crystal, space group, theory, remark, result
amorphous Mg80Ta20 oxide, -, ML-r2SCAN with HSE06's shift, a learned potential made the glass; this method failed a lab check, estimated Eg (Tauc) 5.0 eV
Mg6Sn5P12, "I-43m, cubic", "ML-HSE06, on the structure from r2SCANh", -, HSE06 electronic dielectric constant 9
LiCa2TcN4, P21/m, ML-r²SCAN, -, mh 2.0 m_e
monolayer PdSe2 on Co(0001), -, ML-r2SCAN+rVV10 with HSE06 band edges, this method failed a lab check, φBn 1.0 eV